Predictions of a model fitted to DFT for real and hypothetical materials (not calculations)

Zn0.375Cd0.625Se/MgSe on GaSb(001) by ML-HSE06 with spin–orbit coupling (remark: this method failed a lab check) -> hole barrier from the first layer into the second 0.81 eV
AlAs/GaₓAl₁₋ₓP (x = 0.125) on GaAs(001) by ML-HSE06 with spin–orbit coupling (remark: this method failed a lab check) -> hole barrier from the first layer into the second 0.27 eV
Al0.8125Ga0.1875P/GaAs0.75Sb0.25 on GaP(110) by ML-HSE06 with spin–orbit coupling (remark: this method failed a lab check) -> hole barrier from the first layer into the second -1.67 eV
In0.25Ga0.75Sb/In0.1875Al0.8125As0.4375Sb0.5625 on InAs(001) by ML-HSE06 with spin–orbit coupling (remark: this method failed a lab check) -> hole barrier from the first layer into the second 0.67 eV
Si₁₋ₓGeₓ (x = 0.5625)/Si₁₋ₓGeₓ (x = 0.25) on Si₀.₉₃₇₅Ge₀.₀₆₂₅(001) by ML-HSE06 with spin–orbit coupling (remark: this method failed a lab check) -> hole barrier from the first layer into the second 0.33 eV
In0.9375Ga0.0625As/Zn0.375Cd0.25Mg0.375Se on GaP(001) by ML-HSE06 with spin–orbit coupling (remark: this method failed a lab check) -> hole barrier from the first layer into the second 1.40 eV
InₓGa₁₋ₓSb (x = 0.125)/AlₓGa₁₋ₓSb (x = 0.375) on InAs(001) by ML-HSE06 with spin–orbit coupling (remark: this method failed a lab check) -> hole barrier from the first layer into the second 0.21 eV
Hg₀.₅Zn₀.₁₂₅Mg₀.₃₇₅S₀.₃₇₅Se₀.₅Te₀.₁₂₅/CdS₀.₅Se₀.₄₃₇₅Te₀.₀₆₂₅ on InAs₀.₃₇₅P₀.₆₂₅(001) by ML-HSE06 with spin–orbit coupling (remark: this method failed a lab check) -> hole barrier from the first layer into the second 0.14 eV
Si₁₋ₓSnₓ (x = 0.125)/Si₁₋ₓGeₓ (x = 0.21875) on Si₀.₂₅Ge₀.₇₅(001) by ML-HSE06 with spin–orbit coupling (remark: this method failed a lab check) -> hole barrier from the first layer into the second 0.03 eV
In₀.₃₇₅Al₀.₃₇₅Ga₀.₂₅As/GaP on In₀.₂₅Al₀.₇₅As(001) by ML-HSE06 with spin–orbit coupling (remark: this method failed a lab check) -> hole barrier from the first layer into the second -0.02 eV
In0.1875Ga0.8125As/In0.375Al0.5Ga0.125As on GaAs(001) by ML-HSE06 with spin–orbit coupling (remark: this method failed a lab check) -> hole barrier from the first layer into the second 0.22 eV
InₓAl₁₋ₓP (x = 0.125)/In₀.₀₆₂₅Al₀.₉₃₇₅As₀.₈₇₅P₀.₁₂₅ on GaAs(001) by ML-HSE06 with spin–orbit coupling (remark: this method failed a lab check) -> hole barrier from the first layer into the second -0.31 eV
Ge/In₀.₁₈₇₅Al₀.₄₃₇₅Ga₀.₃₇₅As₀.₈₁₂₅P₀.₁₈₇₅ on GaAs(001) by ML-HSE06 with spin–orbit coupling (remark: this method failed a lab check) -> hole barrier from the first layer into the second 0.85 eV
InₓAl₁₋ₓSb (x = 0.1875)/InₓGa₁₋ₓP (x = 0.8125) on InP(001) by ML-HSE06 with spin–orbit coupling (remark: this method failed a lab check) -> hole barrier from the first layer into the second 0.96 eV
AlSb/In₀.₃₇₅Al₀.₆₂₅As₀.₂₅Sb₀.₇₅ on In₀.₂₅Al₀.₇₅Sb(001) by ML-HSE06 with spin–orbit coupling (remark: this method failed a lab check) -> hole barrier from the first layer into the second -0.07 eV
AlₓGa₁₋ₓN (x = 0.1875)/MgTe on GaN(0001) by ML-HSE06 with spin–orbit coupling (remark: this method failed a lab check) -> hole barrier from the first layer into the second -0.81 eV
Cd₀.₈₇₅Mg₀.₁₂₅S₀.₅Se₀.₅/ZnTe on GaSb(001) by ML-HSE06 with spin–orbit coupling (remark: this method failed a lab check) -> hole barrier from the first layer into the second -1.04 eV
In₀.₁₈₇₅Al₀.₃₁₂₅Ga₀.₅As/InP on InP(110) by ML-HSE06 with spin–orbit coupling (remark: this method failed a lab check) -> hole barrier from the first layer into the second 0.38 eV
AlₓGa₁₋ₓAs (x = 0.3125)/AlₓGa₁₋ₓAs (x = 0.6875) on GaSb(110) by ML-HSE06 with spin–orbit coupling (remark: this method failed a lab check) -> hole barrier from the first layer into the second 0.18 eV
InP/Si₁₋ₓGeₓ (x = 0.3125) on Si(001) by ML-HSE06 with spin–orbit coupling (remark: this method failed a lab check) -> hole barrier from the first layer into the second -0.08 eV
Zn₀.₄₃₇₅Cd₀.₁₂₅Mg₀.₄₃₇₅S₀.₁₂₅Se₀.₈₁₂₅Te₀.₀₆₂₅/InₓAl₁₋ₓAs (x = 0.5625) on GaAs₀.₅Sb₀.₅(001) by ML-HSE06 with spin–orbit coupling (remark: this method failed a lab check) -> hole barrier from the first layer into the second -0.92 eV
In0.8125Al0.1875As/GaSb on GaSb(001) by ML-HSE06 with spin–orbit coupling (remark: this method failed a lab check) -> hole barrier from the first layer into the second -0.61 eV
In₀.₁₈₇₅Ga₀.₈₁₂₅As₀.₈₁₂₅P₀.₁₈₇₅/AlAs₁₋ₓPₓ (x = 0.25) on AlAs₀.₆₂₅Sb₀.₃₇₅(001) by ML-HSE06 with spin–orbit coupling (remark: this method failed a lab check) -> hole barrier from the first layer into the second 0.52 eV
Si₁₋ₓGeₓ (x = 0.625)/AlₓGa₁₋ₓAs (x = 0.875) on Si₀.₂₅Ge₀.₇₅(001) by ML-HSE06 with spin–orbit coupling (remark: this method failed a lab check) -> hole barrier from the first layer into the second 0.78 eV